# Neural-network predictions for materials that may not exist (not calculations)

- Cs$_2$MgBe$_{15}$CoS$_{19}$ (Cm, no. 8), T = 300 K: ML-r²SCAN+rVV10 isotopically pure lattice thermal conductivity 7.2 W/(m K)
- CeTi$_7$O$_{16}$ (Fmmm, no. 69), T = 300 K: ML-r2SCAN isotopically pure lattice thermal conductivity 3.11 W/(m K)
- Ga2SiSe (I-42d): ML-r2SCAN mean lattice thermal conductivity with one isotope of each element at 300 K by the Boltzmann equation in r2SCAN 11.9 W/(m K)
- Ba$_3$Li$_4$Si$_3$Au$_2$S$_{12}$ (I222, no. 23): ML-r2SCAN mean lattice thermal conductivity with one isotope of each element at 300 K by the Boltzmann equation in r2SCAN 0.96 W/(m K)
- BiGdO$_3$ (Pnma, no. 62), T = 300 K: ML-r2SCAN isotopically pure lattice thermal conductivity 3.20 W/(m K)
- Na$_3$VO$_4$ (sodium orthovanadate) (P2$_1$2$_1$2, no. 18), T = 300 K: ML-r2SCAN isotopically pure lattice thermal conductivity 2.10 W/(m K)
- HfGeO$_4$ (hafnium germanate) (I4$_1$/amd, no. 141): ML-r2SCAN mean lattice thermal conductivity with one isotope of each element at 300 K by the Boltzmann equation in r2SCAN 13.1 W/(m K)
- AgAlTiTe$_4$ (I$\bar{4}$, no. 82), T = 300 K: ML-r²SCAN+rVV10 isotopically pure lattice thermal conductivity 1.79 W/(m K)
- Zr$_2$TeS$_3$ (P2$_1$, no. 4): ML-r²SCAN+rVV10 mean lattice thermal conductivity with one isotope of each element at 300 K by the Boltzmann equation in r2SCAN 6.0 W/(m K)
- Cs₄NaThIn₂Cl₁₁ (P4̄2m, No. 111): ML-r²SCAN+rVV10 mean lattice thermal conductivity with one isotope of each element at 300 K by the Boltzmann equation in r2SCAN 0.323 W/(m K)
- Zn2SbAlAs4 (I-4), at 300 K: ML-r²SCAN+rVV10 isotopically pure lattice thermal conductivity 18.3 W/(m K)
- MgZn$_2$Si$_3$O$_9$ (C222, no. 21), T = 300 K: ML-r2SCAN isotopically pure lattice thermal conductivity 6.0 W/(m K)